Within ML-r2SCAN+rVV10, Re(0001) on Ga2O3(11−20) (corundum structure) (remark: this method failed a lab check) is found to have an ideal work of separation (W_sep) of 2.10 J/m2.